Estimates, from a fitted model

# ML-estimated ionization potential [eV]; ML-estimated highest zone-center phonon frequency [meV]; ML-estimated thermal conductivity k [W/(cm K)]; ML-estimated indentation hardness [GPa]; ML-estimated formation enthalpy per atom [eV atom⁻¹]
As₈S₃ | 5.77, 44.8, 0.0244, 0.99, -0.09
TeI2 | 5.75, 21.5, 0.0085, 0.74, -0.09
Al₂Cs₃Br₉ | 7.06, 46.8, 0.00413, 0.55, -1.80
Zn0.5Sn1.5N2 | 5.16, 81.0, 0.139, 9.8, -0.02
Ga₀.₉B₀.₁N | 6.56, 103, 0.182, 16.9, -0.73
ZrS₀.₃₆Se₁.₆₄ | 6.35, 37.2, 0.0489, 1.91, -1.56
GaMg₂N₅NdSb | 5.08, 94.4, 0.054, 9.6, -0.81
LiLaSe2 | 5.75, 32.1, 0.0171, 1.98, -1.95
C₀.₇₅N₀.₂₅ | 5.48, 249, 0.364, 16.1, 0.19
Si₉Ni₃N₁₄ | 6.62, 126, 0.203, 21.6, -1.02
HoI₂.₄Cl₀.₆ | 7.00, 27.1, 0.0082, 0.97, -1.78
H₈C₂Se₂I₃ClO₄ (space group P2₁/c) | 6.69, 420, 0.0089, 0.79, -0.54
AsI₂O₄ | 7.47, 108, 0.0204, 2.74, -0.82
calcium phosphide | 4.20, 36.9, 0.0387, 3.04, -1.28
OSe | 7.29, 83.8, 0.0374, 1.63, -0.55
SnSeTe | 5.59, 27.0, 0.0159, 1.05, -0.30
DyAgBr4 | 7.31, 22.9, 0.00470, 0.61, -1.60